Within ML-r2SCAN + SOC, C4H14SrN2O7 (P-1) is found to have a coefficient α of the linear-in-k spin splitting in the conduction band of 0.0000 eV Å.

Within ML-DFT-r2SCAN, tetragonal CaGe4Sn2 (No. 136) is found to have a longitudinal sound velocity of 3.82 km/s.

orthorhombic TiNiGe (No. 46) was studied in ML-DFT-r2SCAN, where its ρλ along the most favorable axis equals 59.1 ×10⁻¹⁶ Ω m².

Rb2MnVBr6 (Fm-3m) was studied in ML-r2SCAN+U shifted to the HSE06 gap, where its absorption threshold for vertical transitions at α = 10 μm⁻¹ equals 4.64 eV.

Within ML-DFT-r2SCAN, orthorhombic NiZrTi (No. 69) is found to have a reflectance at 550 nm of 57.9 %.

Within ML-DFT-r2SCAN, Mg3ZrRh2 (Amm2) is found to have an absorptive part ε2 of the complex permittivity for 633 nm light of 19.2.

Ba11Ag4Pt2Au (P21/c) was studied in ML-DFT-r2SCAN, where its minimum unscreened plasma energy over polarizations equals 1.43 eV.

Within ML-DFT-r2SCAN, CaSeO4 (Cmcm) is found to have a hole-polaron binding energy Eb of 327 meV.

Within ML-DFT-r2SCAN, NaCu2VS4 (P-42m) is found to have a r2SCAN-calculated gap in the absence of spin-orbit effects of 1.18 eV.

SrMg5Ga2 (Pbam) was studied in ML-DFT-r2SCAN, where its average interband ε₂ between 800 and 2500 nm equals 43.0.

tetragonal lithium zinc thiophosphate (No. 82) was studied in ML-r2SCAN+rVV10, where its VB1–VB2 splitting equals 0.397 eV.

Within ML-r2SCAN shifted to the HSE06 gap, orthorhombic AgCa2F5 (No. 63) is found to have a predicted blueshift of the absorption onset from the bandgap of 1.074 eV.